Within ML-r2SCAN+rVV10, non-crystalline (TiO2)0.545(La2O3)0.162(Sc2O3)0.136(ZrO2)0.156 (remark: a learned potential made the glass) is found to have a mean bond length of 2.17 Å.
amorphous Zr46N37Mg17 was studied in ML-r²SCAN (remark: a learned potential made the glass), where its mean bond length equals 2.79 Å.
Within ML-r²SCAN, a-Fe52Nb26Ni14Si8 (remark: a learned potential made the glass) is found to have a mean bond length of 2.67 Å.
non-crystalline (HfO2)0.792(MgO)0.193(La2O3)0.015 was studied in ML-r2SCAN+rVV10 (remark: a learned potential made the glass), where its mean bond length equals 2.11 Å.
Within ML-r2SCAN+rVV10, amorphous Hf69Si24Ti7 oxide (remark: a learned potential made the glass) is found to have a mean bond length of 2.01 Å.
non-crystalline Si0.7Ba0.3O1.113N0.391 was studied in ML-r2SCAN+rVV10 (remark: a learned potential made the glass), where its mean bond length equals 2.19 Å.
non-crystalline Ge13As46Se41 was studied in ML-r2SCAN+rVV10 (remark: a learned potential made the glass), where its mean bond length equals 2.44 Å.
Within ML-r2SCAN+rVV10, melt-quenched amorphous Si0.53W0.47O1.56N0.61 (remark: a learned potential made the glass) is found to have a mean bond length of 1.85 Å.
non-crystalline (Nb2O5)0.449(SiO2)0.449(TiO2)0.101 was studied in ML-r2SCAN+rVV10 (remark: a learned potential made the glass), where its mean bond length equals 1.85 Å.
amorphous Hf46Nb24Zn15Si15 oxynitride with 50% N was studied in ML-r2SCAN+rVV10 (remark: a learned potential made the glass), where its mean bond length equals 2.07 Å.
a-Ni48Fe36Nb12Ta4 was studied in ML-r²SCAN (remark: a learned potential made the glass), where its mean bond length equals 2.60 Å.
non-crystalline Mg60C40 (at.%, density 2.417 g/cm³) was studied in ML-r2SCAN+rVV10 (remark: a learned potential made the glass), where its mean bond length equals 2.29 Å.
Within ML-r2SCAN+rVV10, non-crystalline Mg0.57W0.43O0.413N0.964 (remark: a learned potential made the glass) is found to have a mean bond length of 2.07 Å.
Within ML-r2SCAN+rVV10, non-crystalline (ZrO2)0.765(Ta2O5)0.235 (remark: a learned potential made the glass) is found to have a mean bond length of 2.08 Å.
a-Ga86Ge8Si6 was studied in ML-r2SCAN+rVV10 (remark: a learned potential made the glass), where its mean bond length equals 2.58 Å.
non-crystalline Si0.45Mg0.28Y0.27O0.843N0.495 was studied in ML-r2SCAN+rVV10 (remark: a learned potential made the glass), where its mean bond length equals 2.02 Å.
non-crystalline (HfO2)0.727(TiO2)0.203(Al2O3)0.07 was studied in ML-r2SCAN+rVV10 (remark: a learned potential made the glass), where its mean bond length equals 2.05 Å.
non-crystalline Si75B11N14 (at.%, density 2.413 g/cm³) was studied in ML-r2SCAN+rVV10 (remark: a learned potential made the glass), where its mean bond length equals 2.17 Å.
Within ML-r2SCAN+rVV10, melt-quenched amorphous P2O5-ZnO (molar ratio 88.7:11.3) (remark: a learned potential made the glass) is found to have a mean bond length of 1.62 Å.
Within ML-r2SCAN+rVV10, non-crystalline Sn73N9H18 (density 2.318 g/cm³) (remark: a learned potential made the glass) is found to have a mean bond length of 2.45 Å.
Within ML-r2SCAN+rVV10, amorphous Ba88Nb12 oxide (remark: a learned potential made the glass) is found to have a mean bond length of 2.62 Å.
amorphous In30Si28Ga22Zn20 oxide was studied in ML-r2SCAN+rVV10 (remark: a learned potential made the glass), where its mean bond length equals 1.94 Å.
Within ML-r²SCAN, a-Mo56W31Al13 (remark: a learned potential made the glass) is found to have a mean bond length of 2.87 Å.
Within ML-r2SCAN+rVV10, non-crystalline (TiO2)0.921(Sc2O3)0.058(ZrO2)0.021 (remark: a learned potential made the glass) is found to have a mean bond length of 1.97 Å.